Surrogate-model predictions for materials that may not exist (not first-principles results):

Calculations on a K-on-Cd antisite defect in KCd4P3 (potassium cadmium phosphide) (R-3m) with ML-HSE06 (remark: further charges may be stable) yield a (+/0) level relative to the valence band maximum of 0.13 eV.

Calculations on the KDyS2(10-14)/zinc bromide (0001) [P-3m1] interface, lattice match 2 with ML-r²SCAN+rVV10 with HSE06 band edges (remark: 4f levels left out) yield a ΔEv (film relative to the substrate) of 2.51 eV.

Calculations on Ti5Si4(001) on a copper cadmium germanium selenide (001) substrate with ML-r²SCAN+rVV10 with HSE06 band edges (remark: this method failed a lab check) yield a φBn of 0.28 eV.

Calculations on the YPt2/AlGaAs2(001) interface with ML-r²SCAN with HSE06 band edges (remark: this method failed a lab check) yield a φBn of 0.67 eV.

Calculations on a dilute Se solute in Pt (Fm-3m) with ML-r²SCAN yield a ΔH_sol (elemental solute reference) of 1.38 eV.

Calculations on the zinc metastannate (11-20)/ferroelectric orthorhombic zirconia(100) interface with ML-r²SCAN+rVV10 with HSE06 band edges yield a ΔEv (film relative to the substrate) of 0.15 eV.

Calculations on Ga0.125In0.875P/Al0.625In0.375P grown on GaAs(001) with ML-HSE06+SOC (remark: this method failed a lab check) yield a ΔEv (first layer relative to the second layer) of 0.44 eV.

With ML-HSE06, on the structure from r²SCAN, we obtain for Mg4SiN4 (P-1) an optical dielectric constant ε∞ calculated with HSE06 of 4.39.

Calculations on the (102) surface plane of HfSn3O8 (hafnium tin oxide) (I-42d) with ML-r²SCAN+rVV10 yield an ionization energy of 7.21 eV.

With ML-r²SCAN, we obtain for intermetallic Al2ZnPd5Pt7 (P1) a predicted bandgap energy of 0.00 eV.

With ML-r²SCAN+rVV10, we obtain for non-crystalline Ge15Pb8Te62Se15 (remark: a learned potential made the glass) a Young's modulus of elasticity of 19.6 GPa.

Calculations on BaCuPuTe3 (barium copper plutonium telluride) (Cmcm) with ML-r²SCAN yield an average electron effective mass of 5.2 m₀.

With ML-r²SCAN, we obtain for a single Nb ↔ V site swap in VO(NbO4) (Pnma) (charge: 0) an energy required to interchange two atoms on nearby lattice sites of 1.01 eV.

With ML-HSE06+SOC, we obtain for Zn0.5Cd0.5Se0.9375Te0.0625/In0.1875Al0.8125As0.5Sb0.5 on InP(110) (remark: this method failed a lab check) a ΔEv (first layer relative to the second layer) of -1.00 eV.

With ML-r²SCAN+rVV10, we obtain for double-layer NbNiTe5 (remark: this method failed a lab check) a work of separation of 0.351 J/m².

With ML-r²SCAN, we obtain for B solute in Au at 600 K a Gibbs free energy of grain boundary segregation of -0.24 eV.